compound & space group & functional & K [GPa] \\
\hline
KLaTiS4 & P2_1/m & ML-r²SCAN+rVV10 & 24 \\